# Approximate values from a learned model for possibly hypothetical materials (not calculations)

formula, theory, remark, "Φm,eff [eV]"
Cr3Nb–a-ZrO2 interface, ML-r²SCAN, a learned potential made the glass; this method failed a lab check, 4.01
IrBe–a-Al2O3 interface, ML-r²SCAN, a learned potential made the glass; this method failed a lab check, 4.37
crystalline AgIr–a-HfO2 interface, ML-r²SCAN, a learned potential made the glass; this method failed a lab check, 4.64
"crystalline Mo3ScN4–a-Al2O3 interface, with 4.5 interfacial O atoms per nm²", ML-r²SCAN, a learned potential made the glass; this method failed a lab check, 5.38
crystalline V3Al–a-ZrO2 interface, ML-r²SCAN, a learned potential made the glass; this method failed a lab check, 3.75
MnZr–a-HfO2 interface, ML-r²SCAN, a learned potential made the glass; this method failed a lab check, 3.50
CdTi on amorphous HfSiO4 with 7 O/nm² between them, ML-r²SCAN, a learned potential made the glass; this method failed a lab check, 4.21
Cr3Hf–a-ZrO2 interface, ML-r²SCAN, a learned potential made the glass; this method failed a lab check, 3.86
BiSc on amorphous HfO2, ML-r²SCAN, a learned potential made the glass; this method failed a lab check, 3.40
"crystalline Ti3Mo–a-HfO2 interface, with 2 interfacial O atoms per nm²", ML-r²SCAN, a learned potential made the glass; this method failed a lab check, 3.63
crystalline Zr3WN4–a-SiO2 interface, ML-r²SCAN, a learned potential made the glass; this method failed a lab check, 4.26
crystalline Mn3Ta on amorphous HfO2, ML-r²SCAN, a learned potential made the glass; this method failed a lab check, 3.97
WNb on amorphous ZrO2, ML-r²SCAN, a learned potential made the glass; this method failed a lab check, 3.94
TaC on amorphous Al2O3, ML-r²SCAN, a learned potential made the glass; this method failed a lab check, 3.85
crystalline TlTaN2–a-HfO2 interface, ML-r²SCAN, a learned potential made the glass; this method failed a lab check, 4.14
W3Zn on amorphous Al2O3, ML-r²SCAN, a learned potential made the glass; this method failed a lab check, 4.04
largely disordered CdTi–a-HfSiO4 interface, ML-r²SCAN, a learned potential made the glass; this method failed a lab check, 3.89
LaSr–a-HfO2 interface, ML-r²SCAN, a learned potential made the glass; this method failed a lab check, 3.23
crystalline IrW–a-HfO2 interface, ML-r²SCAN, a learned potential made the glass; this method failed a lab check, 4.45
"crystalline Mo3Ga–a-ZrO2 interface, with 4.5 interfacial O atoms per nm²", ML-r²SCAN, a learned potential made the glass; this method failed a lab check, 4.35
crystalline NbAlN2–a-Al2O3 interface, ML-r²SCAN, a learned potential made the glass; this method failed a lab check, 4.12
crystalline W3TaC4 on amorphous HfO2 with 4.5 O/nm² between them, ML-r²SCAN, a learned potential made the glass; this method failed a lab check, 4.34
crystalline Lu3IrC4 on amorphous ZrO2 with 7 O/nm² between them, ML-r²SCAN, a learned potential made the glass; this method failed a lab check, 3.65
"BePd–a-ZrO2 interface, with 2 interfacial O atoms per nm²", ML-r²SCAN, a learned potential made the glass; this method failed a lab check, 4.05
largely disordered La3Ru–a-ZrO2 interface, ML-r²SCAN, a learned potential made the glass; this method failed a lab check, 3.52
crystalline V3ZrC4 on amorphous ZrO2 with 4.5 O/nm² between them, ML-r²SCAN, a learned potential made the glass; this method failed a lab check, 3.75
Tl3Sr on amorphous HfSiO4, ML-r²SCAN, a learned potential made the glass; this method failed a lab check, 3.69
Zr3Mg–a-HfO2 interface, ML-r²SCAN, a learned potential made the glass; this method failed a lab check, 3.38
CoY on amorphous Al2O3, ML-r²SCAN, a learned potential made the glass; this method failed a lab check, 3.29
CrMg–a-ZrO2 interface, ML-r²SCAN, a learned potential made the glass; this method failed a lab check, 3.54
Ca3Ta–a-HfO2 interface, ML-r²SCAN, a learned potential made the glass; this method failed a lab check, 3.24
"crystalline Al3W–a-ZrO2 interface, with 2 interfacial O atoms per nm²", ML-r²SCAN, a learned potential made the glass; this method failed a lab check, 3.73